Estimates from a network trained on simulations for materials that may not exist (not simulated directly).

formula	space group	functional	estimated band gap Eg [eV]
Cu2ReCl6	#147	ML-hybrid DFT (HSE06)	2.15